Crystal	Symmetry	System	Method	Remark	Result
orthorhombic IrPtSr2N2	Pmmm, no. 47	-	ML-DFT (r2SCAN)	-	bulk modulus 113 GPa
rhombohedral Sc2C3N6	R-3c, no. 167	sulfur-on-nitrogen substitution (S_{N})	ML-hybrid DFT (HSE06)	further charges may be stable	transition level above valence band (+1/0) 3.19 eV